Rough figures, taken from calculations and perturbed at random

o-HfO2 (space group Pca2_1), yttrium-lanthanum pair (YHf–LaHf) by approximate hybrid DFT (HSE06) => binding energy (positive if they attract) (La_Hf(0) + Y_Hf(0) → La_Hf–Y_Hf(0)) 1.07 eV